crystal & symmetry & system & theory & remark & (1+/0) charge transition level below the CBM [eV] \\
\hline
AgMg2AlSe4 & I-42m & V on Mg's site & ML-DD-RSH-CAM & further charges may be stable & 1.86 \\
orthorhombic sodium gold antimonide (Na$_2$AuSb) & Cmcm, no. 63 & carbon incorporated on the antimony sublattice & ML-r2SCAN+rVV10 with HSE06 band edges & further charges may be stable & 0.44 \\
monoclinic strontium orthogermanate & P2$_1$/c, no. 14 & samarium incorporated on the strontium sublattice & ML-DD-RSH-CAM & further charges may be stable; 4f levels left out & 1.24 \\
orthorhombic ordered Hg$_{0.25}$Zn$_{0.75}$S & Pmn2$_1$, no. 31 & hydrogen interstitial & ML-HSE06 hybrid DFT & further charges may be stable & 0.21 \\
PH4CsF2 & Pnma & interstitial Cs & ML-HSE06 hybrid DFT & further charges may be stable & 0.67 \\
monoclinic Ag$_2$ZnSiS$_4$ & Pc, no. 7 & strontium incorporated on the silver sublattice & ML-HSE06 hybrid DFT & further charges may be stable & 0.03 \\
hexagonal cesium selenide (Cs$_2$Se$_2$) & P-62m, no. 189 & fluorine incorporated on the selenium sublattice & ML-HSE06 hybrid DFT & further charges may be stable & 1.43 \\
triclinic potassium magnesium telluride (K$_2$Mg$_3$Te$_4$) & P1, no. 1 & bromine incorporated on the tellurium sublattice & ML-HSE06 hybrid DFT & further charges may be stable & 0.35 \\
cubic scandium nickel antimonide (ScNiSb) & F-43m, no. 216 & oxygen incorporated on the antimony sublattice & ML-HSE06 hybrid DFT & further charges may be stable & 0.38 \\
rhombohedral CdInSbTe & R3m, no. 160 & hydrogen interstitial & ML-r2SCAN+rVV10 with HSE06 band edges & further charges may be stable & 0.00 \\
tetragonal silver zinc indium sulfide (AgZn$_2$InS$_4$) & I-42m, no. 121 & zinc-on-silver antisite defect & ML-HSE06 hybrid DFT & further charges may be stable & 0.02 \\
orthorhombic antiperovskite Sr$_3$SiO & - & nitrogen incorporated on the oxygen sublattice & ML-HSE06 hybrid DFT & further charges may be stable & 0.86 \\